ML estimates for real and hypothetical materials (not first-principles results)

| crystal | symmetry | theory | intrinsic resistivity at 300 K [μΩ·cm] |
|---|---|---|---|
| triclinic Y$_{4}$CoAu | P-1, #2 | ML-r²SCAN | 178 |
| tetragonal BeCoGe | I4/m, #87 | ML-PBEsol | 37 |
| FeCo2Ir9 | P4/mmm | ML-PBEsol | 25 |
| monoclinic Ta$_{5}$Ge | C2/m, #12 | ML-r²SCAN | 56 |
| Ca4In2CuNiGe3 | P4/mbm | ML-r²SCAN | 41 |
| tetragonal Ba$_{2}$Cu$_{2}$C | P4/mbm, #127 | ML-PBEsol | 62 |
| tetragonal AlTi$_{2}$Ag$_{4}$ | I4/mmm, #139 | ML-r²SCAN | 33 |
| trigonal RuIn$_{2}$ | P-3, #147 | ML-r²SCAN | 57 |